Learned estimates of DFT results for known or invented materials (not calculations):

Crystal & Space group & System & Theory & Remark & Result \\
\hline
amorphous Al73Si14La13 oxide & - & - & ML-r²SCAN with HSE06's shift & a learned potential made the glass; this method failed a lab check & predicted optical band gap (Tauc) 6.42 eV \\
P-3m1 ZrS2(0001) on Fm-3m CaS(100) & - & - & ML-r²SCAN+rVV10 with HSE06 band edges & - & valence band discontinuity ΔE$_{v}$ (positive if higher in ZrS$_{2}$) -0.95 eV \\
Sr$_{10}$Al$_{6}$Ge$_{9}$ & R$\bar{3}$m & - & ML-r²SCAN & - & shear modulus of elasticity 32.9 GPa \\
Al & Fm$\bar{3}$m & isolated Ni solute atom & ML-r²SCAN & - & heat of solution with respect to the pure elemental solute -0.92 eV \\
Cu$_{2}$MoO$_{4}$ & Fddd & substitutional N on the O site (N$_{\mathrm{O}}$), growth conditions giving the lowest defect formation energy & ML-r²SCAN with HSE06 band edges & further charges may be stable & formation energy (E$_{F}$ = E$_{g}$/2) 2.43 eV \\
chalcopyrite CuAlTe$_{2}$ & - & substitutional Si on the Al site (Si$_{\mathrm{Al}}$) & ML-HSE & further charges may be stable & (0/−1) acceptor level above the valence band 1.33 eV \\
amorphous S63Pb37 oxide & - & - & ML-r²SCAN+rVV10 & a learned potential made the glass & material density 4.93 g/cc \\
monolayer SnS on Zn(10-10) & - & - & ML-r²SCAN+rVV10 with HSE06 band edges & this method failed a lab check & n-type Schottky barrier height 0.94 eV \\
Gd$_{2}$Pt$_{4}$ZnAl & P3m1 & - & ML-r²SCAN & - & bare plasma frequency ω$_{pl}$ 3.97 eV \\
La$_{3}$MgO(011) surface & Imma & - & ML-r²SCAN+rVV10 & - & work function φ 3.11 eV \\
HfN(100)–ML α-In$_{2}$Se$_{3}$ (tetrahedral In down) interface & - & - & ML-r²SCAN+rVV10 & - & unrelaxed interfacial cleavage energy 2.12 J/m^2 \\
AgPuO4 & Cmmm & - & ML-HSE & - & predicted band-gap energy 1.11 eV \\
amorphous Si53La24Zr23 oxynitride with 31% N & - & - & ML-r²SCAN & a learned potential made the glass & zero-frequency dielectric constant 15.1 \\
K$_{2}$N$_{2}$SO$_{5}$(100) surface & Pnma & - & ML-r²SCAN & - & ionization potential (IP) 5.80 eV \\
cubic ZnSe$_{2}$(100) on top of cubic HfO$_{2}$(110), coincidence cell 3 & - & - & ML-r²SCAN+rVV10 with HSE06 band edges & - & valence band discontinuity ΔE$_{v}$ (positive if higher in ZnSe$_{2}$) 2.36 eV \\
V$_{4}$OsRu & P4/mmm & - & ML-r²SCAN & - & shear modulus of elasticity 124 GPa \\